InNpSnBr6 in P-31c by ML-r²SCAN+U => energy of formation -1.28 eV/atom
ZnLa2VO6 in C2/c, (1 1 0) slab, from the bulk band edges by ML-HSE06 => ionization energy 4.78 eV
amorphous InGeSiSe (atomic ratio In:Ge:Si:Se = 65:10:13:12) by ML-r²SCAN+rVV10 (remark: a learned potential made the glass) => formation energy -0.02 eV/atom
Sr2BiTaO6 in P4mm, Vac_Sr[0] center, strontium-rich environment by ML-r²SCAN => defect formation energy 7.06 eV
BaAl2Si2 in P-3m1, Al migration by the interstitial mechanism, path: the easiest by ML-r²SCAN on a learned potential's paths => migration barrier 0.87 eV
GaSbSeS2 in P21, (1 1 0) slab, from the bulk band edges by ML-r²SCAN => ionization energy 5.89 eV
CsAsF6 in R-3m by ML-r²SCAN => energy of formation -2.67 eV/atom
Cu18Gd17VO36 in P-3m1 by ML-r²SCANh => estimated band gap 2.23 eV
interface of InP with GaSb0.375As0.625 grown on InP(001) by ML-HSE06+SOC (remark: this method failed a lab check) => hole barrier from the first layer into the second -0.79 eV
Ca3TlPb2 in P4/mmm by ML-r²SCAN => energy of formation -0.61 eV/atom
CrOs4Ga3 in I4/mmm, (1 0 0) slab by ML-r²SCAN => work function 4.92 eV
ZnGeNb2O8 in P2, Nb on Ge's site by ML-r²SCAN with HSE06 band edges (remark: further charges may be stable) => transition level above valence band (+1/0) 3.79 eV